These calculated values have been blurred a little, so none is exact

Calculations on substitutional B on the Si sublattice next to N substituting for O in low quartz (SiO2) with approximate HSE06 yield a binding energy at E_F = the conduction band's bottom of -1.72 eV.

Calculations on migration of interstitial Co in Sc2O3 in Ia-3 (bixbyite, charge +3) with approximate r2SCAN (remark: r2SCAN's barrier changed by -0.30 eV from the smaller supercell to the larger, so it may not be converged in the cell's size; At the highest saddle the closed shell isn't the lowest electronic state; If the spin changes on the way, to 2 unpaired electrons, the barrier in r2SCAN in the smaller cell could be as low as 2.16 eV; If the spin changes on the way, to 4 unpaired electrons, the barrier in r2SCAN could be as low as 2.07 eV; If the spin changes on the way, to 4 unpaired electrons, the barrier in HSE06 could be as low as 1.94 eV) yield an activation energy for migration (in all three dimensions) of 2.73 eV.

With approximate HSE06, we obtain for a complex of interstitial F and a F_i interstitial in bixbyite In2O3 in Ia-3 (remark: F_i–F_i(0) can rearrange into a lower defect; F_i–F_i can rearrange into a lower defect; F_i can rearrange into a lower defect) a charge-conserving binding energy for F_i(0) + F_i(0) → F_i–F_i(0) of 0.25 eV.

Calculations on a complex of substitutional La on the Hf sublattice and Zr replacing a Hf atom in monoclinic HfO2 with approximate HSE06 yield a binding energy (positive if they attract) (La_Hf(-1) + Zr_Hf(0) → La_Hf–Zr_Hf(-1)) of 0.04 eV.

Calculations on N on the B site in bulk hexagonal BN with approximate HSE06 yield a ε(+1/0) measured down from the conduction band edge of 2.89 eV.

Calculations on the V_O defect with the Al_Ge substitutional defect as its nearest neighbour in rutile GeO2 with approximate HSE06 yield a complex binding energy for total charge +1 of 0.74 eV.

Calculations on substitutional O on the As site immediately neighbouring the Be_Al substitutional defect in B3 AlAs with approximate HSE06 (remark: the host may rearrange around Be_Al–O_As(-2); at or just beyond a band edge in HSE06) yield a 0/-2 level, VBM-referenced of 2.47 eV.

With approximate HSE06, we obtain for Zn replacing a Si atom in diamond cubic Si a -1/-2 level relative to the VBM of 0.74 eV.